Approximate values from a learned model for real and hypothetical materials (not first-principles results)

* Zr<sub>2</sub>ScHgSe<sub>6</sub> in I4<sub>1</sub>32: ML-r²SCAN+rVV10 shear modulus 19.0 GPa
* MgTe/Cd0.8125Mg0.1875Se0.25Te0.75 on MgSe0.3125Te0.6875(110): ML-HSE06 + SOC (remark: this method failed a lab check) electron barrier from the first layer into the second -1.13 eV
* Y(0001) on BaO-ended BaSnO3(001) (cubic perovskite structure): ML-r²SCAN+rVV10 (remark: this method failed a lab check) work of separation 1.53 J/m²
* LaYGa<sub>14</sub> in I-4: ML-DFT (r2SCAN) bulk modulus 65 GPa
* tetragonal Al2BiSe4 in #126, neutral v(Se), μ_Se at the Se-rich limit: ML-r²SCANh defect formation energy 3.45 eV
* Ag<sub>3</sub>NbSe<sub>4</sub> in P-43m, 300 K: ML-r²SCAN+rVV10 isotopically pure lattice thermal conductivity 1.89 W/(m K)
* NaAgZr2F11 in C222: ML-DFT (r2SCAN) hole mass 9.4 m_e
* CaAgScTe2Se in Cmcm: ML-r²SCAN+rVV10 bulk modulus 51.1 GPa
* CuHg2AlSe4 in I-4, N on Se's site: ML-r²SCAN+rVV10 with HSE06 band edges (remark: further charges may be stable) transition level above valence band (0/-1) 0.01 eV
* amorphous Pb55Ta24Ge21 oxide: ML-DFT (r2SCAN) (remark: a learned potential made the glass) static dielectric constant 19.0
* CaGeSiO<sub>5</sub> in C2/c, substitutional Al on the Ge site (AlGe): ML-hybrid DFT (HSE06) (remark: further charges may be stable) transition level above valence band (0/-1) 1.00 eV
* MgO in P4/nnc, substitutional Co on the O site (CoO): ML-hybrid DFT (HSE06) (remark: further charges may be stable) transition level above valence band (0/-1) 4.30 eV
* Mg<sub>2</sub>SeS in I-42d: ML-r²SCAN+rVV10 bulk modulus 55 GPa
* (0 1 0) Fe<sub>2</sub>Sn<sub>2</sub>Ir<sub>9</sub>W<sub>2</sub> surface in Cmmm: ML-DFT (r2SCAN) surface energy 1.24 J/m²
* LaAl<sub>0.75</sub>Sc<sub>0.25</sub>O<sub>3</sub>/Ba<sub>0.5</sub>Sr<sub>0.5</sub>Hf<sub>0.25</sub>Ti<sub>0.75</sub>O<sub>3</sub> heterostructure on a (001) SrTiO<sub>3</sub> substrate: an ML model of a dielectric-dependent hybrid + SOC (remark: this method failed a lab check) hole barrier from the first layer into the second -0.07 eV
* Ti2CrSn2 in P4/mbm, (211) surface: an ML model of the study of adsorption in HSE06 (starting from r²SCAN's structures) adsorption energy of O by HSE06 -2.36 eV